Estimated by a model fitted to DFT

surrogate r²SCAN+rVV10 gives cubic LiBr(110) on top of cubic InSb(100) a separation work of 0.26 J/m².